| Crystal | Symmetry | System | Method | Formation energy [eV] |
|---|---|---|---|---|
| Sr8Ir8Se3S21 | C2/m | neutral Ir vacancy, Ir-rich | ML-DFT (r2SCAN) | 1.4 |
| Cu2As3P3O14 | I41md | neutral O vacancy, O-rich | ML-DFT (r2SCAN) | 2.5 |
| MgSc2GeN4 | I-42m, No. 121 | neutral v_Mg center, in the magnesium-rich limit | ML-DFT (r2SCAN) | 6.5 |
| TaLi(BO3)2 | R-3 | neutral O vacancy, O-rich | ML-DFT (r2SCAN) | 6.5 |
| TiVSiN3 | C222, No. 21 | neutral Va_N center, in the nitrogen-rich limit | ML-DFT (r2SCAN) | 2.6 |
| YbNiAl2 | Cmcm, No. 63 | neutral v_Al center, in the aluminum-rich limit | ML-DFT (r2SCAN) | 2.6 |
| Sc2H3As3O9 | Pnma, No. 62 | neutral v_O center, in the oxygen-rich limit | ML-DFT (r2SCAN) | 3.1 |
| Ni3AuN | Cmmm, No. 65 | neutral v_N center, in the nitrogen-rich limit | ML-DFT (r2SCAN) | 0.7 |
| Si3Ni6C3O16 | Fd-3m | neutral O vacancy, O-rich | ML-r²SCAN+U | 4.9 |
| Tb4Sb3Te | Pm-3m | neutral Te vacancy, Te-rich | ML-r²SCAN+rVV10 | 4.5 |
| La4Cl3Se | Cmmm, No. 65 | neutral v_Se center, in the selenium-rich limit | ML-DFT (r2SCAN) | 4.8 |
| Mg2HgTe3 | Pca21 | neutral Te vacancy, Te-rich | ML-DFT (r2SCAN) | 2.1 |